Yb2MgS4 in Fd-3m, No. 227, (311)-oriented surface
functional: ML-r2SCAN meta-GGA
surface energy: 0.76 J/m²

Hf2Zr5Hg2B24C3 in C2, (100) surface
functional: ML-r2SCAN meta-GGA
surface energy: 1.23 J/m²

Ca2In2AgRh3 in P-6m2, No. 187, (10-11)-oriented surface
functional: ML-r²SCAN+rVV10
surface energy: 1.28 J/m²

LaY6RhN5 in Pm, (12-1) surface
functional: ML-r2SCAN meta-GGA
surface energy: 1.04 J/m²

Cs3MnBr5 in I4/mcm, No. 140, (101)-oriented surface
functional: ML-r²SCAN+U
surface energy: 0.17 J/m²

K2MgAsO4 in Pmn2_1, No. 31, (101)-oriented surface
functional: ML-r2SCAN meta-GGA
surface energy: 0.37 J/m²

ScIrO4 in P2/c, No. 13, (110)-oriented surface
functional: ML-r2SCAN meta-GGA
surface energy: 1.24 J/m²

Ca2Mg7 in R-3m, (0001) surface
functional: ML-r2SCAN meta-GGA
surface energy: 0.71 J/m²

Ti8Cu3Ag in P4/mmm, No. 123, (101)-oriented surface
functional: ML-r2SCAN meta-GGA
surface energy: 2.15 J/m²

IrIS in Pca2_1, No. 29, (010)-oriented surface
functional: ML-r²SCAN+rVV10
surface energy: 0.21 J/m²

HfGd3N2 in Amm2, No. 38, (120)-oriented surface
functional: ML-r2SCAN meta-GGA
surface energy: 1.26 J/m²

MgPd2Tl in Fm-3m, No. 225, (110)-oriented surface
functional: ML-r2SCAN meta-GGA
surface energy: 0.87 J/m²